Surrogate-model predictions

estimated r2SCAN gives interstitial Ni diffusion in ZrO2 (P42/nmc) (tetragonal, charge +2) a migration barrier of 2.4 eV.
ML-r2SCAN predicts that the interstitial Nb atom in charge state +2 in fluorite CaF2 has a kinetic barrier to long-range diffusion of 2.53 eV.